| formula | functional | remark | work of separation [J/m²] |
|---|---|---|---|
| bilayer SnAl2S4 | ML-r2SCAN+rVV10 | this method failed a lab check | 0.31 |
| bilayer SnF4 | ML-r2SCAN+rVV10 | this method failed a lab check | 0.47 |
| bilayer TaSe2Cl2 | ML-r2SCAN+rVV10 | this method failed a lab check | 0.23 |
| bilayer SnCSbH3O3 | ML-r2SCAN+rVV10 | this method failed a lab check | 0.29 |
| bilayer SnSe | ML-r2SCAN+rVV10 | this method failed a lab check | 0.49 |
| bilayer Nb2PdS6 | ML-r2SCAN+rVV10 | this method failed a lab check | 0.35 |
| bilayer CuCl(OH) | ML-r2SCAN+rVV10 | this method failed a lab check | 0.45 |
| bilayer ThTe2Br2 | ML-r2SCAN+rVV10 | this method failed a lab check | 0.23 |
| bilayer BiS2 | ML-r2SCAN+rVV10 | this method failed a lab check | 0.37 |
| bilayer YCI | ML-r2SCAN+rVV10 | this method failed a lab check | 0.24 |
| bilayer LiInAs2S6 | ML-r2SCAN+rVV10 | this method failed a lab check | 0.25 |
| bilayer As2S3 | ML-r2SCAN+rVV10 | this method failed a lab check | 0.26 |
| bilayer Ta2GeS4 | ML-r2SCAN+rVV10 | this method failed a lab check | 0.35 |
| bilayer ZrNbS4 | ML-r2SCAN+rVV10 | this method failed a lab check | 0.33 |
| bilayer LiTlI4 | ML-r2SCAN+rVV10 | this method failed a lab check | 0.21 |
| bilayer ZnAs2O4 | ML-r2SCAN+rVV10 | this method failed a lab check | 0.35 |
| bilayer NiC2P2Se2 | ML-r2SCAN+rVV10 | this method failed a lab check | 0.29 |
| bilayer NaBr2 | ML-r2SCAN+rVV10 | this method failed a lab check | 0.23 |
| bilayer Nb2NiSe6 | ML-r2SCAN+rVV10 | this method failed a lab check | 0.35 |
| bilayer Ta2S | ML-r2SCAN+rVV10 | this method failed a lab check | 0.62 |
| bilayer V2Se | ML-r2SCAN+rVV10 | this method failed a lab check | 0.49 |
| bilayer ZrO2 | ML-r2SCAN+rVV10 | this method failed a lab check | 0.40 |
| bilayer LiAuI4 | ML-r2SCAN+rVV10 | this method failed a lab check | 0.25 |
| bilayer YTeO4(OH) | ML-r2SCAN+rVV10 | this method failed a lab check | 0.44 |
| bilayer FeSeI2 | ML-r2SCAN+rVV10 | this method failed a lab check | 0.25 |
| bilayer YInI | ML-r2SCAN+rVV10 | this method failed a lab check | 0.24 |
| bilayer TlSiTe3 | ML-r2SCAN+rVV10 | this method failed a lab check | 0.31 |
| bilayer BiBr3 | ML-r2SCAN+rVV10 | this method failed a lab check | 0.18 |
| bilayer ThS3 | ML-r2SCAN+rVV10 | this method failed a lab check | 0.28 |
| bilayer LiVCl6 | ML-r2SCAN+rVV10 | this method failed a lab check | 0.24 |
| bilayer CaI2(H2O)2 | ML-r2SCAN+rVV10 | this method failed a lab check | 0.33 |
| bilayer La2I5 | ML-r2SCAN+rVV10 | this method failed a lab check | 0.22 |